ML estimates for materials that may not exist (not first-principles results)

SrTbCu2Ge2 in No. 164
functional: ML-DFT-r2SCAN
G: 45.2 GPa